Machine-learning estimates, not calculations

* Fm-3m Co2FeAl(110) on I4/mmm Dy2O2Te(103): ML-estimated r2SCAN+rVV10 (remark: this method failed a lab check: work of separation) interfacial work of separation 1.59 J m⁻²